These calculated values have been blurred a little, so none is exact.

Density functional theory with approximate r²SCAN+rVV10 with HSE06 band edges puts the conduction band step from YNbO<sub>4</sub> to AlInN<sub>2</sub> for YNbO<sub>4</sub> (010) covered by AlInN<sub>2</sub> (010) [wurtzite (10-10)] at about 0.19 eV.
Turning to C on O's site in hexagonal La2O3 (P-3m1) (remark: the host may rearrange around C_O(+4)), the approximate HSE06 metastable (5+/4+) CTL above the VBM amounts to 1.08 eV.
We report the approximate HSE06 association energy (positive means attraction) for Si<sub>Hf</sub><sup>•</sup> + Zr<sub>Hf</sub><sup>×</sup> ⇌ (Si<sub>Hf</sub>–Zr<sub>Hf</sub>)<sup>•</sup> for Si on Hf's site next to Zr on Hf's site in HfO2 (Pca21) as 0.06 eV.
The approximate HSE06 result for the association energy (positive means attraction) for neutral pair from neutral constituents of C on B's site next to S on N's site in BN (F-43m) (remark: C_B–S_N(0) can rearrange into a lower defect; C_B–S_N can rearrange into a lower defect) is about 1.8 eV.
The approximate r2SCAN prediction for the (1-/2-) CTL above the VBM of Si on B's site next to a vacancy of B in h-BN (P63/mmc) is 3.46 eV.
In this work, the p-type barrier height for the TaB<sub>2</sub> (10-11)/ScNiSb (110) interface (remark: this method failed a lab check: a barrier's change between two metals on one substrate) at the approximate r²SCAN+rVV10 with HSE06 band edges level is about 0.18 eV.
Here the (2+/1+) CTL above the VBM for Ti on In's site next to interstitial O in bixbyite In2O3 (Ia-3) is given by approximate r2SCAN as -0.4 eV.
Approximate r²SCAN+rVV10 with HSE06 band edges valence band step from GeS to PtSTe for a vertical GeS/PtSTe heterostructure of monolayers (remark: this method failed a lab check: barrier for holes): 0.53 eV.
The E<sub>m</sub> along [0 0 1] that approximate HSE06 assigns to Hf migration by the vacancy mechanism in TiO2 (P42/mnm, rutile, on Ti's site, paired with a vacancy of Ti, charge -4) is 2.18 eV.
We report the approximate HSE06 association energy (positive means attraction) for neutral pair from neutral constituents for the complex formed by a N-on-O substitution and a Ge-on-Zr substitution in monoclinic ZrO<sub>2</sub> as about 0.04 eV.
For Si0.0625Ge0.9375/Si0.875Sn0.125 on Si0.0625Ge0.9375(001), the approximate HSE06 + spin-orbit coupling conduction band step from Si<sub>0.0625</sub>Ge<sub>0.9375</sub> to Si<sub>0.875</sub>Sn<sub>0.125</sub> is about -0.6 eV.
The association energy (positive means attraction) for neutral pair from neutral constituents obtained with approximate HSE06 for the complex formed by the F interstitial and a Mo-on-In substitution in cubic In<sub>2</sub>O<sub>3</sub> (remark: F_i can rearrange into a lower defect) is 2.98 eV.
Within approximate HSE06, the ΔE<sub>seg</sub> (GaN bulk → interface) for Sc in place of Al or Ga at the interface of AlN on GaN(0001) (2.85×10¹⁴ per cm²) comes to about -0.19 eV.
The approximate r2SCAN data give the ideal work of separation with unrelaxed surfaces for the crystalline Ti<sub>3</sub>Nb–amorphous HfO<sub>2</sub> interface, interfacial oxygen 7 nm⁻² (remark: a learned potential made the glass) as 3.52 J m⁻².
